LuO(NO3) (Aem2) was studied in ML-HSE06 hybrid DFT, where its estimated E$_{gap}$ equals 4.64 eV. Within ML-HSE06 hybrid DFT, Cs$_{4}$RbNaH$_{6}$ (#1) is found to have an estimated E$_{gap}$ of 3.46 eV. Na$_{8}$ZrTi$_{3}$W$_{4}$N$_{16}$ (#31) was studied in ML-HSE06 hybrid DFT, where its estimated E$_{gap}$ equals 2.89 eV. Er$_{6}$NiI$_{10}$ (#2) was studied in ML-HSE06 hybrid DFT (remark: 4f levels left out), where its estimated E$_{gap}$ equals 0.83 eV. Ba3SrB3Al3O12Te (P1) was studied in ML-HSE06 hybrid DFT, where its estimated E$_{gap}$ equals 3.92 eV. Within ML-evGW0, In$_{3}$BO$_{6}$ (#148) is found to have an estimated E$_{gap}$ of 4.00 eV. Within ML-HSE06 hybrid DFT, Ni$_{2}$AgSb (#187) is found to have an estimated E$_{gap}$ of 0.00 eV. Within ML-HSE06 hybrid DFT, La$_{6}$TcO$_{12}$ (#148) is found to have an estimated E$_{gap}$ of 1.75 eV. Within ML-HSE06 hybrid DFT, Eu$_{2}$S(TeS$_{3}$) (#198) is found to have an estimated E$_{gap}$ of 0.70 eV. La$_{6}$Y$_{12}$Fe$_{2}$Te$_{6}$Pb (#11) was studied in ML-HSE06 hybrid DFT, where its estimated E$_{gap}$ equals 0.00 eV. Ca$_{2}$SeS$_{2}$O$_{12}$ (#160) was studied in ML-HSE06 hybrid DFT, where its estimated E$_{gap}$ equals 5.53 eV. Within ML-HSE06 hybrid DFT, Ni$_{4}$GeTe$_{2}$ (#166) is found to have an estimated E$_{gap}$ of 0.00 eV.